Machine-learning estimates, not calculations

Task: estimate the ML-r2SCAN+rVV10 result for HgF2(100) with a Zr3Te(110) overlayer (remark: this method failed a lab check: work of separation).
Answer: ideal work of separation (W_sep) 6.11 J/m²

Task: estimate the ML-r2SCAN+rVV10 result for Ti3AlC(111) with a PtCoO2(0001) overlayer.
Answer: ideal work of separation (W_sep) 7.23 J/m²

Q: What does ML-r2SCAN+rVV10 give for YB4(100) with a HfRu(111) overlayer?
A: The ideal work of separation (W_sep) is 3.54 J/m².

Task: estimate the ML-r2SCAN+rVV10 result for LiZnN(110) with a Nb2B3(010) overlayer (remark: this method failed a lab check: work of separation).
Answer: ideal work of separation (W_sep) 3.39 J/m²

Q: What does ML-r2SCAN+rVV10 give for V(110) with a CuAl2(101) overlayer?
A: The ideal work of separation (W_sep) is 3.69 J/m².

Q: What does ML-r2SCAN+rVV10 give for P42/nmc HgI2(001) on Pmn21 Cu2ZnSiS4(010)?
A: The ideal work of separation (W_sep) is 0.25 J/m².

Q: What does ML-r2SCAN+rVV10 give for Pt2Te3(0001) with an YH2(111) overlayer?
A: The ideal work of separation (W_sep) is 0.94 J/m².

Task: estimate the ML-r2SCAN+rVV10 result for ZnSnF6(01-12) with a MgBr2(0001) overlayer.
Answer: ideal work of separation (W_sep) 0.18 J/m²

Task: estimate the ML-r2SCAN+rVV10 result for P-31c Ti6O(10-10) on Cmcm CsCuO(100) (remark: this method failed a lab check: work of separation).
Answer: ideal work of separation (W_sep) 2.07 J/m²

Task: estimate the ML-r2SCAN+rVV10 result for SrCO3(100) with an Yb(111) overlayer (remark: this method failed a lab check: work of separation).
Answer: ideal work of separation (W_sep) 0.89 J/m²

Task: estimate the ML-r2SCAN+rVV10 result for MgF2(110) with a ZnTe(110) overlayer.
Answer: ideal work of separation (W_sep) 0.22 J/m²

Q: What does ML-r2SCAN+rVV10 give for ZnAl2O4(100) with a monoclinic Al2O3(100) overlayer?
A: The ideal work of separation (W_sep) is 1.32 J/m².